Machine-learning estimates, not calculations

monoclinic Ga2O3, nearest-neighbour pair of Re substituting for Ga and Ta substituting for Ga by surrogate HSE06 => binding energy (attraction positive) for Re_Ga(0) + Ta_Ga(+1) → Re_Ga–Ta_Ga(+1) 0.36 eV